# Predictions of a model fitted to DFT for possibly hypothetical materials

Bi8AgFe2YTeS15 in #6, antisite Ag on the Y sublattice, in the growth regime where the defect forms most readily; ML-r2SCAN with HSE06 band edges (remark: further charges may be stable); defect formation enthalpy with the Fermi energy at midgap: 0.16 eV
Pa4Sr5O15 in #164; ML-r2SCAN; high-frequency dielectric constant ε∞ (r2SCAN): 4.13
Ti3SiC2(0001) contact to CaCl2(010), fit 2; ML-r2SCAN+rVV10 with HSE06 band edges (remark: this method failed a lab check); n-type barrier height: 1.94 eV
bilayer Y2Se3; ML-r2SCAN+rVV10 (remark: this method failed a lab check); work of adhesion: 0.270 J m⁻²